Machine-learning estimates for possibly hypothetical materials (not calculations):

Crystal  Space group  Method  Elastic stiffness constant C33 [GPa]
Mg₁₅Cu  P6̄m2, hexagonal  ML-r2SCAN  80